Approximate values from a learned model (not first-principles results):

- rhombohedral NpLi$_{6}$O$_{6}$ in R$\bar{3}$m: ML-r²SCAN enthalpy of formation -2.5 eV/atom
- cubic RhMnSc$_{2}$ in Fm$\bar{3}$m: ML-r²SCAN incompressibility 97 GPa
- Ba2MnF7 in I4/mmm: ML-r²SCAN+U (remark: without LO-TO splitting) top zone-centre optical mode 564 cm⁻¹
- amorphous Si10Se38Te52: ML-r²SCAN+rVV10 (remark: a learned potential made the glass) density 4.9 g/cc
- La8PtGa5 in I-4: ML-r²SCAN Drude plasma frequency 1.4 eV
- single-layer WS$_{2}$ on an In (001) electrode: ML-r²SCAN+rVV10 unrelaxed W$_{sep}$ 0.4 J/m²
- YRhTiO5 in P21, (210) surface, from the bulk band edges: ML-HSE06 ionization potential 6.4 eV
- trigonal Si$_{8}$SnPd$_{12}$Pt$_{3}$ in P3m1, (11$\bar{2}$0) surface plane: an ML model of the study of adsorption in HSE06 (starting from r²SCAN's structures) H adsorption energy (HSE06) -0.5 eV
- tetragonal SnHg$_{2}$Th in I4/mmm, (101) surface plane: ML-PBEsol surface energy σ 0.8 J/m²
- tetragonal SnHgTl$_{2}$S$_{4}$ in I$\bar{4}$2m: ML-r²SCAN+rVV10 valence-band hole effective mass 0.6 mₑ
- diamond-structured C (001) covered by Ni (001): ML-r²SCAN+rVV10 (remark: this method failed a lab check) work of separation (WoS) 4.1 J/m²
- interface between a-BO$_{1.09}$N$_{0.27}$ and Si: ML-r²SCAN with hybrid band edges (remark: a learned potential made the glass; this method failed a lab check) electron barrier height 3.5 eV
- monoclinic MnLiRbO$_{3}$ in C2/m: ML-r²SCAN+U valence-band hole effective mass 7 mₑ
- monoclinic SnMg$_{2}$Sr$_{6}$Ba$_{3}$O$_{12}$ in P2$_{1}$/c: ML-r²SCAN predicted band gap E$_{g}$ 2.4 eV
- tetragonal CuAlS$_{2}$ (101) with a tetragonal Ba$_{2}$PbO$_{4}$ (001) overlayer: ML-r²SCAN+rVV10 (remark: this method failed a lab check) work of interfacial separation 1.0 J/m²
- monoclinic Be$_{2}$Mo$_{2}$C$_{3}$ in C2/m: ML-r²SCAN predicted band gap E$_{g}$ 0.0 eV
- tetragonal ZnCuRhHf in I$\bar{4}$m2: ML-r²SCAN Drude plasma frequency 2.2 eV
- YSiBO5 in P31, interstitial B: ML-r²SCAN with HSE06 band edges (remark: further charges may be stable) ε(0/+) − E$_{v}$ 4.5 eV
- rhombohedral Tl$_{2}$LaCsCl$_{6}$ in R3: ML-HSE06 predicted band gap E$_{g}$ 5.3 eV
- tetragonal Mg$_{2}$CoFe$_{6}$ in I4/mmm, (107) surface plane: ML-r²SCAN surface energy σ 1.9 J/m²
- orthorhombic ZrCu$_{2}$O$_{4}$ in Imma, Cu–Zr antisite pair, charge: 0: ML-r²SCAN close anti-site pair energy 1.1 eV
- Tm2Mn2O7 in Fd-3m: ML-r²SCAN+U (remark: 4f levels left out) predicted band gap E$_{g}$ 1.8 eV
- triclinic Bi$_{2}$PbPt$_{2}$ in P1: ML-r²SCAN+rVV10 predicted band gap E$_{g}$ 0.0 eV
- amorphous Al60Zr24Ir16 oxide: ML-r²SCAN (remark: a learned potential made the glass) dielectric constant κ (static) 13
- tetragonal MnCu$_{2}$AgLiTe$_{4}$ in P$\bar{4}$2m, (110) surface plane: ML-r²SCAN+rVV10 surface energy σ 0.5 J/m²
- hexagonal Zr$_{2}$SrO$_{5}$ in P$\bar{6}$2m, (30$\bar{3}$2) surface plane, from the bulk band edges: ML-HSE06 ionization potential 6.5 eV
- Al0.9375Ga0.0625As/Al0.25Ga0.75As0.875P0.125 on In0.125Ga0.875As(001): ML-HSE06+SOC (remark: this method failed a lab check) ΔE$_{v}$ (Al$_{0.9375}$Ga$_{0.0625}$As relative to Al$_{0.25}$Ga$_{0.75}$As$_{0.875}$P$_{0.125}$) -0.4 eV
- orthorhombic ZnNaSb in Fmm2: ML-r²SCAN high-frequency dielectric constant ε$_{∞}$ (r2SCAN) 12
- C2/c SrGeO3(10-1) on Ia-3 Pr2O3(100): ML-r²SCAN+rVV10 with HSE06 band edges (remark: 4f levels left out) ΔE$_{v}$ (SrGeO$_{3}$ relative to Pr$_{2}$O$_{3}$) -1.5 eV
- monoclinic Zn$_{2}$CdMgTe$_{4}$ in C2, (10$\bar{1}$) surface plane, from the bulk band edges: ML-r²SCAN ionization potential 5.6 eV
- a-As$_{0.25}$Te$_{0.36}$Se$_{0.11}$S$_{0.28}$: ML-r²SCAN+rVV10 (remark: a learned potential made the glass) Young's modulus of elasticity 17 GPa
- orthorhombic CoScGe in Pnma, Co–Ge antisite pair, charge: 0: ML-r²SCAN close anti-site pair energy 2.3 eV